Task: estimate the ML-DD-r2SCANH with spin-orbit coupling result for Tl2ScCl5 (Pnma, no. 62).
Answer: excess of the smallest direct bandgap over the fundamental bandgap at the DD-r2SCANH level 0.039 eV

Task: estimate the ML-DD-r2SCANH with spin-orbit coupling result for LiSiH3 (P4/mbm).
Answer: excess of the smallest direct bandgap over the fundamental bandgap at the DD-r2SCANH level 0.177 eV

Task: estimate the ML-DD-r2SCANH with spin-orbit coupling result for CoAlO3 (R3c, no. 161).
Answer: excess of the smallest direct bandgap over the fundamental bandgap at the DD-r2SCANH level 0.037 eV

Task: estimate the ML-DD-r2SCANH with spin-orbit coupling result for Cs2CuGaAt6 (Cm, no. 8).
Answer: excess of the smallest direct bandgap over the fundamental bandgap at the DD-r2SCANH level 0.014 eV

Task: estimate the ML-DD-r2SCANH with spin-orbit coupling result for Ta2VN5 (P21/c, no. 14).
Answer: excess of the smallest direct bandgap over the fundamental bandgap at the DD-r2SCANH level 0.102 eV

Q: What does ML-DD-r2SCANH give for TlLaO3 (Pnma)?
A: The excess of the smallest direct bandgap over the fundamental bandgap at the DD-r2SCANH level is 0.073 eV.

Task: estimate the ML-DD-r2SCANH with spin-orbit coupling result for SmInO3 (Pnma, no. 62) (remark: 4f levels left out).
Answer: excess of the smallest direct bandgap over the fundamental bandgap at the DD-r2SCANH level 0.004 eV

Q: What does ML-DD-r2SCANH give for RbNOF2 (Pnma, no. 62)?
A: The excess of the smallest direct bandgap over the fundamental bandgap at the DD-r2SCANH level is 0.013 eV.

Task: estimate the ML-DD-r2SCANH with spin-orbit coupling result for C8H20AlNO (P-1).
Answer: excess of the smallest direct bandgap over the fundamental bandgap at the DD-r2SCANH level 0.032 eV

Task: estimate the ML-DD-r2SCANH with spin-orbit coupling result for Ba2TiO4 (barium orthotitanate) (Pnma, no. 62).
Answer: excess of the smallest direct bandgap over the fundamental bandgap at the DD-r2SCANH level 0.031 eV

Q: What does ML-DD-r2SCANH with spin-orbit coupling give for RbLuBeS3 (Cmcm, no. 63)?
A: The excess of the smallest direct bandgap over the fundamental bandgap at the DD-r2SCANH level is 0.036 eV.

Task: estimate the ML-DD-r2SCANH with spin-orbit coupling result for Ba6P3N (R-3c, no. 167).
Answer: excess of the smallest direct bandgap over the fundamental bandgap at the DD-r2SCANH level 0.024 eV

Task: estimate the ML-DD-r2SCANH with spin-orbit coupling result for Sr9Ti3As3N7 (I-4m2).
Answer: excess of the smallest direct bandgap over the fundamental bandgap at the DD-r2SCANH level 0.024 eV

Task: estimate the ML-DD-r2SCANH with spin-orbit coupling result for PbSc2O4 (P4122, no. 91).
Answer: excess of the smallest direct bandgap over the fundamental bandgap at the DD-r2SCANH level 0.033 eV

Task: estimate the ML-DD-r2SCANH with spin-orbit coupling result for SrAuSbTe3 (P3m1, no. 156).
Answer: excess of the smallest direct bandgap over the fundamental bandgap at the DD-r2SCANH level 0.103 eV

Task: estimate the ML-DD-r2SCANH with spin-orbit coupling result for CuAlW2O8 (C2/c, no. 15).
Answer: excess of the smallest direct bandgap over the fundamental bandgap at the DD-r2SCANH level 0.055 eV

Q: What does ML-DD-r2SCANH with spin-orbit coupling give for K2Nd2Sc6IrSeO19 (P1) (remark: 4f levels left out)?
A: The excess of the smallest direct bandgap over the fundamental bandgap at the DD-r2SCANH level is 0.035 eV.

Task: estimate the ML-DD-r2SCANH with spin-orbit coupling result for RaTiO3 (Pm-3m, no. 221).
Answer: excess of the smallest direct bandgap over the fundamental bandgap at the DD-r2SCANH level 0.023 eV

Q: What does ML-DD-r2SCANH with spin-orbit coupling give for ZnScCrS4 (Imma, no. 74)?
A: The excess of the smallest direct bandgap over the fundamental bandgap at the DD-r2SCANH level is 0.022 eV.

Q: What does ML-DD-r2SCANH give for ErYFe2O6 (Pmc21, no. 26) (remark: 4f levels left out)?
A: The excess of the smallest direct bandgap over the fundamental bandgap at the DD-r2SCANH level is 0.031 eV.

Task: estimate the ML-DD-r2SCANH with spin-orbit coupling result for MgMoO4 (magnesium molybdate) (P3121, no. 152).
Answer: excess of the smallest direct bandgap over the fundamental bandgap at the DD-r2SCANH level 0.030 eV

Q: What does ML-DD-r2SCANH with spin-orbit coupling give for Pb4CaSeO4 (I4/m)?
A: The excess of the smallest direct bandgap over the fundamental bandgap at the DD-r2SCANH level is 0.173 eV.

Q: What does ML-DD-r2SCANH with spin-orbit coupling give for K3TlSiO2Br4 (Cm)?
A: The excess of the smallest direct bandgap over the fundamental bandgap at the DD-r2SCANH level is 0.135 eV.

Task: estimate the ML-DD-r2SCANH result for LiTl3B2TeO8 (Pmn21, no. 31).
Answer: excess of the smallest direct bandgap over the fundamental bandgap at the DD-r2SCANH level 0.108 eV

Task: estimate the ML-DD-r2SCANH with spin-orbit coupling result for Cs18Br19 (P-1, no. 2).
Answer: excess of the smallest direct bandgap over the fundamental bandgap at the DD-r2SCANH level 0.020 eV

Task: estimate the ML-DD-r2SCANH with spin-orbit coupling result for FrBaZn2PN4 (I4/mcm, no. 140).
Answer: excess of the smallest direct bandgap over the fundamental bandgap at the DD-r2SCANH level 0.183 eV

Task: estimate the ML-DD-r2SCANH with spin-orbit coupling result for ZnInSbTe (R3m, no. 160).
Answer: excess of the smallest direct bandgap over the fundamental bandgap at the DD-r2SCANH level 0.000 eV

Task: estimate the ML-DD-r2SCANH result for perovskite ErLaO3 (remark: 4f levels left out).
Answer: excess of the smallest direct bandgap over the fundamental bandgap at the DD-r2SCANH level 0.016 eV

Q: What does ML-DD-r2SCANH give for K2V4O11 (C2/m, no. 12)?
A: The excess of the smallest direct bandgap over the fundamental bandgap at the DD-r2SCANH level is 0.142 eV.

Q: What does ML-DD-r2SCANH with spin-orbit coupling give for RbAlMo2O8 (rubidium aluminum molybdate) (P-3m1, no. 164)?
A: The excess of the smallest direct bandgap over the fundamental bandgap at the DD-r2SCANH level is 0.030 eV.

Task: estimate the ML-DD-r2SCANH with spin-orbit coupling result for Tl2YF5 (Pnma).
Answer: excess of the smallest direct bandgap over the fundamental bandgap at the DD-r2SCANH level 0.029 eV

Task: estimate the ML-DD-r2SCANH with spin-orbit coupling result for PtSnW2F8 (C2/c, no. 15).
Answer: excess of the smallest direct bandgap over the fundamental bandgap at the DD-r2SCANH level 0.036 eV